A fitted model's guesses for possibly hypothetical materials (not simulated directly).

ML-r2SCAN+rVV10 with HSE06 band edges run on Imm2 Cu2SnTe3(010) on P42/mnm MgF2(100) (remark: this method failed a lab check) finished: Schottky barrier to the conduction band = 2.90 eV